Calculated results with some random noise added

compound & space group & system & functional & remark & result \\
\hline
4H-silicon carbide & - & vanadium substituting for Si complexed with Sc substituting for Si & approximate HSE06 & - & binding energy (positive if they attract) (Sc_Si(-1) + vanadium_Si(+1) → Sc_Si–vanadium_Si(0)) 0.62 eV \\
YAG & Ia$\bar{3}$d & Si interstitial migration, garnet, q=+2 & approximate r²SCAN & 1 of the search's elastic bands or relaxations gave no result, which could hide a lower path; In r2SCAN a form with the displaced host atom further from the guest, or the host further rearranged, lies up to 0.4 eV below the lowest compact form & migration barrier (in all three dimensions) 1.25 eV \\